Estimated by a model fitted to DFT

hexagonal AuSn(0001) covered by cubic HfRu(110); ML-predicted r2SCAN+rVV10; separation work: 2.9 J/m²
rock salt-type ScN(001)/K(110) interface; ML-predicted r2SCAN+rVV10 (remark: this method failed its lab check); ideal work of separation (W_sep): 0.4 J/m²
cubic Cu3TaSe4(100) covered by rhombohedral CuAlO2(01-12); ML-predicted r2SCAN+rVV10; separation work: 0.6 J/m²
FeSi-type RhSi(001)/Mo(110) interface; ML-predicted r2SCAN+rVV10 (remark: this method has passed no lab check, and failed one on pairs that react); ideal work of separation (W_sep): 4.2 J/m²
cubic InSb(111)A covered by tetragonal NbTe4(111); ML-predicted r2SCAN+rVV10 (remark: this method failed a lab check: work of separation); separation work: 1 J/m²
rhombohedral GeTe(11-20) covered by cubic ZnS(110); ML-predicted r2SCAN+rVV10; separation work: 0.3 J/m²
Fd-3m LuRh2(100) on P4/nmm SnO(001); ML-predicted r2SCAN+rVV10 (remark: this method failed a lab check: work of separation); separation work: 1.9 J/m²
hexagonal TaSi2(10-11) covered by cubic ThN(100); ML-predicted r2SCAN+rVV10; separation work: 2.2 J/m²
C40-type NbSi2(11−21)/Co(0001) interface; ML-predicted r2SCAN+rVV10 (remark: this method has passed no lab check, and failed one on pairs that react); ideal work of separation (W_sep): 4.1 J/m²
α-BaCu2S2(001) covered by tetragonal V3B2(110); ML-predicted r2SCAN+rVV10 (remark: this method failed a lab check: work of separation); separation work: 3.9 J/m²
orthorhombic InS(010) covered by monoclinic As2S3(010); ML-predicted r2SCAN+rVV10; separation work: 0.2 J/m²
tetragonal ZrO2(100) covered by hexagonal CaAgAs(10-10); ML-predicted r2SCAN+rVV10; separation work: 1.3 J/m²
P213 PdGa(110) on P63/m Nb3S4(10-10); ML-predicted r2SCAN+rVV10; separation work: 1.7 J/m²
cubic ZrRh3(111) covered by hexagonal Mg(0001); ML-predicted r2SCAN+rVV10; separation work: 2.9 J/m²
P4/mmm Sr2Nb5O9(001) on Cmce LaOS(201); ML-predicted r2SCAN+rVV10 (remark: this method failed a lab check: work of separation); separation work: 1.2 J/m²
rhombohedral AlF3(01-12) covered by orthorhombic Ca2Sn(100); ML-predicted r2SCAN+rVV10; separation work: 0.7 J/m²